Estimates, from a fitted model

# ML-estimated enthalpy of formation ΔH_f [eV per atom]; ML-estimated Debye temperature Θ_D [K]; ML-estimated thermal expansion coefficient [ppm/°C]
KReS4: -0.67 170 29.8
HfAl2.36Zn0.64: -0.43 419 12.5
Be0.2Zn0.8O: -2.06 490 5.7
La₉Ag₄: -0.17 148 12.8
RuHf₂: -0.54 267 7.6
YP₂: -1.18 408 10.1
PrPt₃: -0.81 242 10.7
RbClO₂: -0.83 187 38.7
Tl₄Si₂Se₈Ge: -0.48 136 19.0
CdIn2Br8: -1.05 127 27.0
Bi₇Cs₉Br₃₀: -1.33 118 34.9
Bi₅AsO₁₀: -1.30 238 13.6
AsClO: -1.09 192 29.5
Sm₂Sb₂Na₂: -0.87 212 19.8
MnDyGe₂: -0.62 302 14.1
ZnSiF6: -3.20 415 22.3
Sn3P2: -0.14 263 15.6
YbP₂: -1.07 320 11.2
Zr7Ge: -0.37 279 8.3
P6₃/mmc ITa₂: -0.25 174 12.8
C2/c CoH2SeO5: -1.05 360 17.2
TlHF2: -1.70 146 31.1
SbF₅: -2.26 234 26.0
Pnma SnSeS₄: -0.24 202 17.2
Cu₄Fe₃CrO₁₀: -1.40 433 7.7
Cc WLi₃N₃: -0.75 424 17.6
PBrS: -0.36 165 27.7
Si₀.₀₅Ge₀.₉₅: -0.03 370 6.5
CdNa₄Br₆: -1.64 170 36.9
Pt₃Mg₂O₈: -1.38 402 6.8
P₂Pt₅: -0.41 204 10.1